Properties predicted by machine learning (not simulated directly)

At the ML-r2SCAN+rVV10 shifted to the HSE06 gap level, monoclinic C$_4$H$_3$N$_3$ (space group Pc) shows an Abbe number of 27.

According to ML-r2SCAN shifted to the HSE06 gap, triclinic KMgSi$_2$Ge$_7$H$_6$Os$_8$ (space group P$\bar{1}$) has an Abbe number of 9.

According to ML-r2SCAN+rVV10 shifted to the HSE06 gap, triclinic Si12H16Cl2AuN4O2 (space group P-1) has an Abbe number of 18.

At the ML-r2SCAN shifted to the HSE06 gap level, monoclinic MgCuInF$_7$ (space group C2/c) shows an Abbe number of 87.

According to ML-r2SCAN+rVV10 shifted to the HSE06 gap, monoclinic K$_5$NaBr$_6$ (space group C2/m) has an Abbe number of 39.

At the ML-r2SCAN+rVV10 shifted to the HSE06 gap level, triclinic C$_{10}$H$_{17}$N$_3$O$_5$ (space group P$\bar{1}$) shows an Abbe number of 36.

At the ML-r2SCAN+rVV10 shifted to the HSE06 gap level, monoclinic C$_5$H$_4$N$_2$O$_5$Pb (space group P2$_1$/c) shows an Abbe number of 25.

At the ML-r2SCAN+U shifted to the HSE06 gap level, orthorhombic CsNiVF$_6$ (space group Imma) shows an Abbe number of 65.

At the ML-r2SCAN shifted to the HSE06 gap level, monoclinic CsLi$_5$Cl$_6$ (space group C2/m) shows an Abbe number of 52.

According to ML-r2SCAN+rVV10 shifted to the HSE06 gap, triclinic C$_{14}$H$_{10}$CsB$_3$O$_3$ (space group P1) has an Abbe number of 16.

According to ML-r2SCAN shifted to the HSE06 gap, triclinic KHfF$_5$ (space group P$\bar{1}$) has an Abbe number of 93.

At the ML-r2SCAN shifted to the HSE06 gap level, tetragonal Si$_3$H$_6$C$_4$N$_6$ (space group I4$_1$/a) shows an Abbe number of 46.

According to ML-r2SCAN shifted to the HSE06 gap, tetragonal K$_2$P$_2$TeO$_8$ (space group P4bm) has an Abbe number of 38.

According to ML-r2SCAN shifted to the HSE06 gap, tetragonal RbAmW$_2$O$_8$ (space group I4/mmm) has an Abbe number of 40.

At the ML-r2SCAN shifted to the HSE06 gap level, monoclinic BaMg$_2$F$_8$ (space group C2/m) shows an Abbe number of 14.

According to ML-r2SCAN+rVV10 shifted to the HSE06 gap, Na3Li2AgSn6Br6Cl12 (space group P-1) has an Abbe number of 15.

According to ML-r2SCAN+rVV10 shifted to the HSE06 gap, C12H10I2N2Zn (space group P-1) has an Abbe number of 11.

According to ML-r2SCAN+rVV10 shifted to the HSE06 gap, triclinic C$_{10}$H$_{15}$KO$_2$S (space group P$\bar{1}$) has an Abbe number of 32.

According to ML-r2SCAN+rVV10 shifted to the HSE06 gap, monoclinic Ca$_2$NiTiO$_5$ (space group P2$_1$/m) has an Abbe number of 25.

At the ML-r2SCAN with independent particles and HSE06's gap level, monoclinic NbBiO$_4$ (space group P2/c) shows an Abbe number of 19.

According to ML-r2SCAN shifted to the HSE06 gap, monoclinic CsKLa$_2$Ti$_2$S$_8$ (space group P2$_1$) has an Abbe number of 8.

At the ML-r2SCAN shifted to the HSE06 gap level, cubic ScHO (space group F$\bar{4}$3m) shows an Abbe number of 24.

At the ML-r2SCAN shifted to the HSE06 gap level, KLu2Ti2NbO10 (space group P4mm) shows an Abbe number of 31.

At the ML-r2SCAN+rVV10 shifted to the HSE06 gap level, tetragonal Ba$_5$TeS$_4$ (space group I4) shows an Abbe number of 11.